A fitted model's guesses for real and hypothetical materials (not simulated directly)

[ML-DFT (r2SCAN)] V4Rh3Ni [Pmmm]: min. plasma freq. = 4.06 eV
[ML-DFT (r2SCAN)] Ir5RhNb2 [Amm2]: min. plasma freq. = 4.54 eV
[ML-DFT (r2SCAN)] Ga3PdLaGe [I4mm]: min. plasma freq. = 2.79 eV
[ML-DFT (r2SCAN)] Pd2In4Al3Ca2Ba16 [P4mm]: min. plasma freq. = 0.71 eV
[ML-DFT (r2SCAN)] Rh3Nb2Hf [P4/mmm]: min. plasma freq. = 4.99 eV
[ML-DFT (r2SCAN)] PtIn2Se [Cmcm]: min. plasma freq. = 2.36 eV
[ML-DFT (r2SCAN)] AuAg2AsS4 [I4/mcm]: min. plasma freq. = 0.38 eV
[ML-DFT (r2SCAN)] SrY2FePt2Sn3 [Amm2]: min. plasma freq. = 1.83 eV
[ML-DFT (r2SCAN)] Au6Ag4CuMnMg16 [Cmmm]: min. plasma freq. = 4.58 eV
[ML-DFT (r2SCAN)] SnCuEr [P63/mmc]: min. plasma freq. = 2.34 eV
[ML-DFT (r2SCAN)] Cu4NiSc5 [P4/mmm]: min. plasma freq. = 4.54 eV
[ML-DFT (r2SCAN)] Mg2Ir2Fe3 [C2/m]: min. plasma freq. = 2.87 eV